{"compound": "Si₁₋ₓGeₓ (x = 0.90625)/Si₁₋ₓGeₓ (x = 0.15625), (001) orientation, at the in-plane lattice constant of Si", "method": "ML-HSE06 + SOC", "remark": "this method failed a lab check", "barrier height for electrons going from Si₀.₀₉₃₇₅Ge₀.₉₀₆₂₅ to Si₀.₈₄₃₇₅Ge₀.₁₅₆₂₅ [eV]": -0.30}
{"compound": "Zr-terminated ZrB₂(0001)/TiAl(101) interface", "method": "ML-r²SCAN+rVV10", "remark": "this method failed a lab check", "interfacial cleavage energy [J/m^2]": 3.87}
{"compound": "Mn3ZnSi2Se2O15", "space_group": "Ima2", "method": "ML-r²SCAN+U", "remark": "without LO-TO splitting", "highest Γ-point phonon frequency [cm-1]": 1030}
{"compound": "Y₆CrGe(102) slab", "space_group": "#38", "method": "ML-DFT-r2SCAN", "specific surface energy [J/m^2]": 1.07}
{"compound": "Nd₃NSe₃", "space_group": "#114", "method": "ML-DFT-r2SCAN", "remark": "4f levels left out", "estimated band gap [eV]": 1.70}
{"compound": "BaSnTeO₆(11-20) slab", "space_group": "#149", "method": "ML-r²SCAN+rVV10", "VBM depth below vacuum [eV]": 6.83}
{"compound": "CaYPtO4", "space_group": "P21/c", "method": "ML-DFT-HSE06", "estimated band gap [eV]": 1.84}
{"compound": "C₇H₅KOS", "space_group": "#15", "method": "ML-DD-RSH-CAM with spin-orbit coupling", "estimated band gap [eV]": 4.98}
{"compound": "MnTe₃(100) slab", "space_group": "#14", "method": "ML-r²SCAN+rVV10", "specific surface energy [J/m^2]": 0.26}
{"compound": "MnRuF5", "space_group": "R-3c", "method": "ML-r²SCAN+rVV10", "G-modulus [GPa]": 26.7}
{"compound": "HfSc₃(112) slab", "space_group": "#71", "method": "ML-DFT-r2SCAN", "electron work function [eV]": 3.71}
{"compound": "ZnCN₂", "space_group": "#33", "system": "aluminum on the carbon site", "method": "ML-r²SCAN with HSE06 band edges", "remark": "further charges may be stable", "(-/0) CTL above the VBM [eV]": 1.33}
{"compound": "In₀.₂₅Ga₀.₇₅As₀.₃₁₂₅Sb₀.₆₈₇₅/InP, (001) orientation, at the in-plane lattice constant of GaSb", "method": "ML-HSE06 + SOC", "remark": "this method failed a lab check", "barrier height for holes going from In₀.₂₅Ga₀.₇₅As₀.₃₁₂₅Sb₀.₆₈₇₅ to InP [eV]": 0.70}
{"compound": "Zr₄CoGa₃(001) slab", "space_group": "#25", "method": "ML-DFT-r2SCAN", "electron work function [eV]": 3.35}
{"compound": "Ge/GaAs₁₋ₓPₓ (x = 0.875), (001) orientation, at the in-plane lattice constant of GaAs", "method": "ML-HSE06 + SOC", "remark": "this method failed a lab check", "barrier height for electrons going from Ge to GaAs₀.₁₂₅P₀.₈₇₅ [eV]": 0.03}
{"compound": "Pa2ZnC2", "space_group": "I4/mmm", "system": "C and Zn on each other's sites, charge: 0", "method": "ML-DFT-r2SCAN", "formation energy of a pair of neighbouring anti-site defects [eV]": 2.85}